Estimated by a model fitted to DFT

TiN(001) on NaF(110) (rock salt structure)
functional: ML-estimated r²SCAN+rVV10
remark: this method failed a lab check: a work of adhesion's change between two substrates
interfacial cleavage energy: 0.72 J/m^2

Ru(0001) on Li2O(111) (antifluorite structure)
functional: ML-estimated r²SCAN+rVV10
remark: this method failed a lab check: a work of adhesion's change between two substrates
interfacial cleavage energy: 0.76 J/m^2

Pca2₁ ZrO₂(100) on I4₁/a CaWO₄(001)
functional: ML-estimated r²SCAN+rVV10
work of separation (WoS): 2.3 J/m^2

P6₃/mmc TiSe(101̄0) on R3̄m RbTbSe₂(101̄1)
functional: ML-estimated r²SCAN+rVV10
remark: this method failed a lab check: work of separation
work of separation (WoS): 0.4 J/m^2

V(110) coating on valentinite-structured Sb₂O₃(100)
functional: ML-estimated r²SCAN+rVV10
remark: this method failed a lab check: a work of adhesion's change between two substrates
interfacial cleavage energy: 1.06 J/m^2

AgMg(110) on Ta2C(01−11) (anti-CdI2 structure)
functional: ML-estimated r²SCAN+rVV10
remark: this method has passed no lab check, and failed one on pairs that react
interfacial cleavage energy: 2.33 J/m^2

Fd3̄m ZrMo₂(111) on Pm3̄m ScRh₃(100)
functional: ML-estimated r²SCAN+rVV10
work of separation (WoS): 5.62 J/m^2

R3̄ MgPSe₃(0001) on P3̄m1 Hf₂N₂S(0001)
functional: ML-estimated r²SCAN+rVV10
work of separation (WoS): 0.46 J/m^2

P6₃/mmc Ho(0001) on P4₂/mnm TiO₂(101)
functional: ML-estimated r²SCAN+rVV10
remark: this method failed a lab check: work of separation
work of separation (WoS): 3.03 J/m^2

Cmce CoGe₂(111) on R3̄m KYS₂(0001)
functional: ML-estimated r²SCAN+rVV10
remark: this method failed a lab check: work of separation
work of separation (WoS): 0.31 J/m^2

Pnma Cr₃C(011) on R3̄c CaCO₃(101̄4)
functional: ML-estimated r²SCAN+rVV10
remark: this method failed a lab check: work of separation
work of separation (WoS): 1.57 J/m^2

I4/mcm Nb₅Ge₃(110) on P4₂/mnm TaO₂(100)
functional: ML-estimated r²SCAN+rVV10
work of separation (WoS): 2.2 J/m^2

Ti(0001) coating on WSi-ended W5Si3-structured W₅Si₃(110)
functional: ML-estimated r²SCAN+rVV10
remark: this method has passed no lab check, and failed one on pairs that react
interfacial cleavage energy: 5.01 J/m^2

P213 PdGa(100) on I4/mmm Mn3Ga(001)
functional: ML-estimated r²SCAN+rVV10
work of separation (WoS): 2.81 J/m^2

I4/mmm Pt₂Si(101) on F4̄3m InP(110)
functional: ML-estimated r²SCAN+rVV10
remark: this method failed a lab check: work of separation
work of separation (WoS): 1.58 J/m^2

Pm3̄m FeRh(100) on Fd3̄m Pd₁₃Te₃(100)
functional: ML-estimated r²SCAN+rVV10
work of separation (WoS): 3.85 J/m^2

P2₁/m NbSe₃(001) on Fm3̄m Rb₂PtCl₆(100)
functional: ML-estimated r²SCAN+rVV10
remark: this method failed a lab check: work of separation
work of separation (WoS): 0.18 J/m^2

P6₃/mmc Zn(101̄0) on Pnma BaBr₂(101)
functional: ML-estimated r²SCAN+rVV10
remark: this method failed a lab check: work of separation
work of separation (WoS): 0.28 J/m^2

Pnma PtSi(011) on I4̄2d CuInS₂(103)
functional: ML-estimated r²SCAN+rVV10
remark: this method failed a lab check: work of separation
work of separation (WoS): 1.64 J/m^2

Fm3̄m Pd(100) on P6₃/mmc Ti(0001)
functional: ML-estimated r²SCAN+rVV10
work of separation (WoS): 5.75 J/m^2

I4₁/amd YVO₄(110) on Pnma LaYO₃(110)
functional: ML-estimated r²SCAN+rVV10
work of separation (WoS): 1.4 J/m^2

Pm-3m ThTe(110) on R-3m B6As(10-11)
functional: ML-estimated r²SCAN+rVV10
remark: this method failed a lab check: work of separation
work of separation (WoS): 2.69 J/m^2

CuAu(101) coating on CrB-structured TaB(101)
functional: ML-estimated r²SCAN+rVV10
remark: this method has passed no lab check, and failed one on pairs that react
interfacial cleavage energy: 3.22 J/m^2

P6̄2m TaN(101̄1) on Pm3̄m YMg(110)
functional: ML-estimated r²SCAN+rVV10
work of separation (WoS): 3.07 J/m^2